Estimates from a network trained on simulations for materials that may not exist (not calculations)

AgCl₄CsNi₂O₁₇ (No. 2); ML-r2SCAN+rVV10; heat of formation with spin-orbit effects included -0.39 eV atom⁻¹
CoLaMg₂Pt (No. 107); ML-r2SCAN meta-GGA; root-mean-square Fermi velocity 4.10 ×10⁵ m/s
caesium sulphide (No. 166); ML-r2SCAN+rVV10; zone-center wavenumber νLO of the highest longitudinal mode 209 cm-1
Cu₄₄Ir₁₀Ni₃Pt₇ (No. 123); ML-r2SCAN meta-GGA; Young's modulus 173 GPa